{"formula": "Al3Zr gate electrode on a-HfSiO4", "xc": "ML-DFT (r2SCAN)", "remark": "a learned potential made the glass", "W_sep (unrelaxed) [J m-2]": 1.15}
{"formula": "crystalline TaV gate electrode on a-Al2O3", "xc": "ML-DFT (r2SCAN)", "remark": "a learned potential made the glass", "W_sep (unrelaxed) [J m-2]": 3.55}
{"formula": "AgFe on amorphous Al2O3", "xc": "ML-DFT (r2SCAN)", "remark": "a learned potential made the glass", "W_sep (unrelaxed) [J m-2]": 0.50}
{"formula": "Pt3Pd gate electrode on a-HfSiO4", "xc": "ML-DFT (r2SCAN)", "remark": "a learned potential made the glass", "W_sep (unrelaxed) [J m-2]": 0.76}
{"formula": "Mg3C gate electrode on a-HfSiO4", "xc": "ML-DFT (r2SCAN)", "remark": "a learned potential made the glass", "W_sep (unrelaxed) [J m-2]": 1.55}
{"formula": "crystalline Mo3AlN4 on amorphous ZrO2", "xc": "ML-DFT (r2SCAN)", "remark": "a learned potential made the glass", "W_sep (unrelaxed) [J m-2]": 2.53}
{"formula": "crystalline TaVN2 gate electrode on a-ZrO2, with 2 interfacial O atoms per nm²", "xc": "ML-DFT (r2SCAN)", "remark": "a learned potential made the glass", "W_sep (unrelaxed) [J m-2]": 3.56}
{"formula": "largely disordered ScPt on amorphous Al2O3 with 2 O/nm² between them", "xc": "ML-DFT (r2SCAN)", "remark": "a learned potential made the glass", "W_sep (unrelaxed) [J m-2]": 3.65}
{"formula": "largely disordered Sr on amorphous Al2O3", "xc": "ML-DFT (r2SCAN)", "remark": "a learned potential made the glass", "W_sep (unrelaxed) [J m-2]": 2.88}
{"formula": "Be3Ta on amorphous SiO2", "xc": "ML-DFT (r2SCAN)", "remark": "a learned potential made the glass", "W_sep (unrelaxed) [J m-2]": 2.27}
{"formula": "PtTa gate electrode on a-SiO2", "xc": "ML-DFT (r2SCAN)", "remark": "a learned potential made the glass", "W_sep (unrelaxed) [J m-2]": 1.35}
{"formula": "crystalline Mo3Ta gate electrode on a-Al2O3, with 7 interfacial O atoms per nm²", "xc": "ML-DFT (r2SCAN)", "remark": "a learned potential made the glass", "W_sep (unrelaxed) [J m-2]": 1.78}